ML estimates for known or invented materials (not simulated directly):

compound & symmetry & theory & result \\
\hline
orthorhombic Pb₂PuO₄ & Pbam, no. 55 & ML-r2SCAN meta-GGA & effective mass of electrons 7.6 m₀ \\
triclinic Ba₂Sr₄Sc₆Se₁₅ & P1̄, no. 2 & ML-r2SCAN meta-GGA & r2SCAN high-frequency relative permittivity 6.68 \\